ML-r2SCAN meta-GGA predicts that MoSc2IrO8 [Cmmm] has a molecular-field ordering temperature of 82 K.

ML-r2SCAN meta-GGA predicts that CaAl10Cu6Au23 [No. 139] has a resistivity scaling figure of merit ρλ for the best axis of 12.7 ×10⁻¹⁶ Ω m².

ML-r2SCAN meta-GGA predicts that Ca3Ir2Mg7 [No. 166] has a smallest principal value of unscreened ħω_p of 3.38 eV.

ML-HSE06 hybrid DFT gives KBO2 [No. 122] a total magnetic moment per atom of 0.000 μ_B/atom.